Rough figures, taken from calculations and perturbed at random.

Note that the approximate DFT (r2SCAN) migration energy barrier Em parallel to the (0 0 1) plane for migration of the arsenic interstitial in boron nitride (P63/mmc, hexagonal, q=-1) is about 0.21 eV.
For Ge migration by the interstitial mechanism in BAs (F-43m, zinc-blende, charge 0), the migration barrier in all three dimensions at the approximate hybrid DFT (HSE06) level of theory is about 1.79 eV.
For Ag migration by the interstitial mechanism in SiO2 (P3221, α-quartz, charge +1), the energy barrier for migration along [0 0 1] expected from approximate hybrid DFT (HSE06) is 0.15 eV.
We consider Sb migration by the interstitial mechanism in Si3N4 (P63/m, β-phase, charge +1), for which the approximate DFT (r2SCAN) energy barrier for migration along [0 0 1] is 0.30 eV.
If approximate DFT (r2SCAN) is used for Li migration by the interstitial mechanism in GaN (P63mc, wurtzite, charge +1), the resulting energy barrier for migration along [0 0 1] is 1.29 eV.
Applied to migration of the argon interstitial in IGZO (P2/m, ordered crystalline, q=0), approximate hybrid DFT (HSE06) gives the energy barrier for migration along [0 1 0] as 0.42 eV.
Note on migration of the chlorine interstitial in InGaAs2 (P-4m2, ordered zinc-blende, q=+1): migration energy barrier Em parallel to the (0 0 1) plane with approximate DFT (r2SCAN) is about 0.97 eV.
If you need the migration energy barrier Em parallel to the (0 0 1) plane for Co migration by the interstitial mechanism in InGaAs2 (P-4m2, ordered zinc-blende, charge +1, unpaired electrons: 2) (remark: The search reached its limit of time before it had tried every likely hop, so a lower path is likelier than usual), approximate DFT (r2SCAN) gives 0.09 eV.
The migration barrier in all three dimensions that approximate hybrid DFT (HSE06) assigns to Zn migration by the interstitial mechanism in BN (F-43m, zinc-blende, charge +2) is about 1.3 eV.
Estimated energy barrier for migration along [1 0 0] for Al migration by the interstitial mechanism in HfZrO4 (Pc, ordered ferroelectric, charge +3) (approximate DFT (r2SCAN)): about 2.1 eV.
